arsenene monolayer supported on Tl(0001) by ML-r²SCAN+rVV10 -> unrelaxed interfacial cleavage energy 0.48 J/m^2
rhombohedral CaZr₄P₆O₂₄ in R-3, native O interstitial, growth conditions giving the lowest defect formation energy by ML-r²SCAN with HSE06 band edges (remark: further charges may be stable) -> midgap formation energy 2.50 eV
rhombohedral Ce(HCO₂)₃ in R3m by ML-r²SCAN+U -> ΔEf -1.64 eV per atom
SnS monolayer supported on AuAl₂(111) by ML-r²SCAN+rVV10 with HSE06 band edges (remark: this method failed a lab check) -> Schottky barrier to the conduction band 0.85 eV
Hf₁₉Ni₁₀Si₃₃Zr₃₈ glass by ML-r2SCAN (remark: a learned potential made the glass) -> formation energy -0.58 eV per atom
triclinic C₁₈H₁₅FN₂O₂ in P-1 by ML-r²SCAN+rVV10 -> electron band mass 7.4 m_e
KH(100) on top of SrO₂(001) by ML-r²SCAN+rVV10 (remark: this method failed a lab check) -> ideal work of separation 0.38 J/m^2
monoclinic Zr₂La₂O₇ in C2/m, Ni at the Zr position by ML-HSE06 (remark: further charges may be stable) -> acceptor ionization energy (0/-) 1.38 eV
Mn5Ag5I8Cl8 in C2/m by ML-HSE06 -> predicted Eg 2.27 eV
tetragonal Pd₁₂ZrLa₃ in P4/mmm, (100) slab by ML-RPBE -> RPBE Ead(NH₂) -0.46 eV
InSe(0001) (P-6m2) on top of Sm₂O₂Te(103), coincidence cell 2 by ML-r²SCAN+rVV10 (remark: this method failed a lab check) -> ideal work of separation 0.39 J/m^2
tetragonal TcRe in P4₂/mmc, (102) slab by ML-r2SCAN -> surface energy σ 3.19 J/m^2
Sr2AuGa in P21/m, neutral Au vacancy, Au-rich by ML-r2SCAN -> energy of formation 1.83 eV
bilayer SnTe2 by ML-r²SCAN+rVV10 (remark: this method failed a lab check) -> W_sep 0.323 J/m^2
Na0.5Ag0.5TaO3/PbTiO3 on PbTiO3(001) by an ML model of a dielectric-dependent hybrid + SOC (remark: this method failed a lab check) -> valence band lineup (Na₀.₅Ag₀.₅TaO₃ measured from PbTiO₃) -0.69 eV
monoclinic Zn₂CdSe₃ in Cc, neutral vacancy on the Se sublattice, in the selenium-rich limit by ML-r²SCAN+rVV10 -> energy of formation 3.16 eV
monoclinic C₇H₄N₄S in P2₁/c by ML-HSE06 -> predicted Eg 3.42 eV
orthorhombic Ga₃Pd₂Er₂ in Cmcm, (190) slab by ML-r2SCAN -> work function 3.87 eV
monoclinic YSbSe₃ in P2₁/m, Pt at the Se position by ML-HSE06 (remark: further charges may be stable) -> (+/0) donor level above the valence band 0.18 eV
monoclinic TaGd₂KO₆ in C2/m by ML-HSE06 -> predicted Eg 5.54 eV
tetragonal ZrCa₅Se₃O₁₅ in P4/mbm by ML-r2SCAN -> ΔEf -2.22 eV per atom
tetragonal InCd₂NaTe₄ in I-42m by ML-HSEsol -> electronic dielectric constant 6.44
titanium containing dissolved hydrogen at 600 kelvin by ML-r2SCAN -> grain boundary segregation free energy 0.01 eV
InP/In₀.₁₂₅Al₀.₈₇₅As₀.₃₇₅Sb₀.₆₂₅ heterojunction (substrate: GaSb(001)) by ML-HSE06 + SOC (remark: this method failed a lab check) -> conduction band lineup (In₀.₁₂₅Al₀.₈₇₅As₀.₃₇₅Sb₀.₆₂₅ measured from InP) 0.79 eV